Surrogate-model predictions

estimated r2SCAN+rVV10 predicts that NbGe$_2$(10$\bar{1}$0) grown on As$_2$S$_3$(010) (remark: this method failed a lab check: work of separation) has an ideal work of separation (W$_{sep}$) of 1.33 J/m2.
estimated r2SCAN+rVV10 gives V$_8$N(100) grown on LaCuOSe(100) (remark: this method failed a lab check: work of separation) an ideal work of separation (W$_{sep}$) of 2.47 J/m2.